Estimated by a model fitted to DFT

Pnma BaCeO3(010) on Pm-3m PbTiO3(100)
functional: surrogate r²SCAN+rVV10
work of separation: 1.52 J m⁻²

Im-3m Mo(100) on Pna21 BiInO3(110)
functional: surrogate r²SCAN+rVV10
remark: this method failed a lab check: work of separation
work of separation: 2.31 J m⁻²

orthorhombic Ru₅Si₃ (010) deposited on cubic Ti₃AlN (100)
functional: surrogate r²SCAN+rVV10
work of separation: 3.83 J m⁻²

cubic TaIr₃ (100) deposited on tetragonal K₂MgH₄ (001)
functional: surrogate r²SCAN+rVV10
remark: this method failed a lab check: work of separation
work of separation: 1.37 J m⁻²

trigonal AgScSe₂ (101̄0) deposited on orthorhombic LaAsTe (001)
functional: surrogate r²SCAN+rVV10
work of separation: 0.71 J m⁻²

rhombohedral TlSbTe₂ (101̄4) deposited on cubic CaF₂ (110)
functional: surrogate r²SCAN+rVV10
work of separation: 0.3 J m⁻²

FeB-structured TiSi (210) covered by Fe (110)
functional: surrogate r²SCAN+rVV10
remark: this method has passed no lab check, and failed one on pairs that react
work of separation: 4.08 J m⁻²

trigonal V₆C₅ (0001) deposited on hexagonal AuSn (0001)
functional: surrogate r²SCAN+rVV10
work of separation: 2.71 J m⁻²

orthorhombic CaAg (010) deposited on hexagonal PdTe (101̄1)
functional: surrogate r²SCAN+rVV10
work of separation: 1.82 J m⁻²

tetragonal CrO₂ (110) deposited on orthorhombic Zn₂SnO₄ (001) [spinel (100)]
functional: surrogate r²SCAN+rVV10
remark: this method failed a lab check: work of separation
work of separation: 1.74 J m⁻²

P6/mmm CoSn(10-10) on P4/mmm SrNb4O6(001)
functional: surrogate r²SCAN+rVV10
work of separation: 1.46 J m⁻²

hexagonal Pd₂Si (0001) deposited on hexagonal MnAs (101̄1)
functional: surrogate r²SCAN+rVV10
work of separation: 2.17 J m⁻²

CrB-structured VB (101) covered by W (110)
functional: surrogate r²SCAN+rVV10
remark: this method has passed no lab check, and failed one on pairs that react
work of separation: 4.97 J m⁻²

orthorhombic HfSi (210) deposited on cubic TbZn (110)
functional: surrogate r²SCAN+rVV10
work of separation: 2.43 J m⁻²

I4/mmm TaNi2(110) on P6/mmm VB2(10-11)
functional: surrogate r²SCAN+rVV10
work of separation: 4.24 J m⁻²

cubic NaI (100) deposited on cubic Cs₂GeF₆ (111)
functional: surrogate r²SCAN+rVV10
work of separation: 0.18 J m⁻²

cubic Co₂MnSi (111) deposited on cubic PtSn₂ (111)
functional: surrogate r²SCAN+rVV10
work of separation: 2.69 J m⁻²

cubic NdZn (100) deposited on cubic LaBi (100)
functional: surrogate r²SCAN+rVV10
work of separation: 1.48 J m⁻²

MnP-structured PdSi (011) covered by Pb (001)
functional: surrogate r²SCAN+rVV10
remark: this method has passed no lab check, and failed one on pairs that react
work of separation: 1.35 J m⁻²

cubic AuZn (110) deposited on tetragonal Sm₂O₂Te (103)
functional: surrogate r²SCAN+rVV10
remark: this method failed a lab check: work of separation
work of separation: 0.98 J m⁻²

C2/m MnPS3(001) on F-43m BAs(111)B
functional: surrogate r²SCAN+rVV10
work of separation: 0.36 J m⁻²

cubic ScPd₃ (111) deposited on orthorhombic LaRh (001)
functional: surrogate r²SCAN+rVV10
work of separation: 2.61 J m⁻²

TiSi₂ (111) (C54 type) covered by Al (111)
functional: surrogate r²SCAN+rVV10
remark: this method has passed no lab check, and failed one on pairs that react
work of separation: 1.75 J m⁻²

cubic LaH₂ (111) deposited on hexagonal ScTe (101̄0)
functional: surrogate r²SCAN+rVV10
work of separation: 0.92 J m⁻²